Estimates for ideal, clean interfaces

cubic ZrO$_2$(110) covered by rhombohedral RbDyO$_2$(10$\bar{1}$4) was studied in surrogate r2SCAN+rVV10, where its work of separation equals 1.77 J/m². Within surrogate r2SCAN+rVV10, cubic ZrN(100) covered by rhombohedral Y$_2$C(10$\bar{1}$4) is found to have a work of separation of 2.01 J/m². Within surrogate r2SCAN+rVV10, orthorhombic TiSi(001) covered by tetragonal Ir$_3$Si(110) is found to have a work of separation of 5 J/m². tetragonal Zr$_9$S$_2$(001) covered by tetragonal Ta$_2$Se(001) was studied in surrogate r2SCAN+rVV10, where its work of separation equals 1.64 J/m². orthorhombic K$_2$Se$_3$(110) covered by tetragonal TeO$_2$(110) was studied in surrogate r2SCAN+rVV10, where its work of separation equals 0.81 J/m². P63/mmc AuSn(10-11) on P42/mnm MgSb2O6(100) was studied in surrogate r2SCAN+rVV10 (remark: this method failed a lab check: work of separation), where its work of separation equals 1.25 J/m². Within surrogate r2SCAN+rVV10, orthorhombic Ag$_2$SeO$_4$(011) covered by body-centered tetragonal In(110) (remark: this method failed a lab check: work of separation) is found to have a work of separation of 1.1 J/m². the interface between Na(110) and rock salt-structured LiF(110) was studied in surrogate r2SCAN+rVV10 (remark: this method failed a lab check: a work of adhesion's change between two substrates), where its work of separation equals 0.37 J/m². Within surrogate r2SCAN+rVV10, oP$_{10}$-CrB$_4$(001) covered by C15 YPt$_2$(111) is found to have a work of separation of 3.88 J/m². L12 NbRh$_3$(100) covered by B2 TiTc(111) was studied in surrogate r2SCAN+rVV10, where its work of separation equals 4.66 J/m². rock-salt ThP(100) covered by tetragonal Ni$_2$B(110) was studied in surrogate r2SCAN+rVV10, where its work of separation equals 3.11 J/m². Within surrogate r2SCAN+rVV10, CsCl-type HoHg(100) covered by tetragonal Ta$_2$B(001) is found to have a work of separation of 3.47 J/m². Within surrogate r2SCAN+rVV10, orthorhombic CaAg(010) covered by hexagonal NbN(10$\bar{1}$1) is found to have a work of separation of 1.8 J/m². Within surrogate r2SCAN+rVV10, hexagonal SrAgP(10$\bar{1}$2) covered by cubic KCl(100) is found to have a work of separation of 0.46 J/m². Within surrogate r2SCAN+rVV10, Im-3m V(100) on Fm-3m CaTe(100) (remark: this method failed a lab check: work of separation) is found to have a work of separation of 1.08 J/m². Within surrogate r2SCAN+rVV10, rhombohedral Bi$_2$Te$_3$(0001) covered by tetragonal WO$_3$(001) is found to have a work of separation of 0.23 J/m².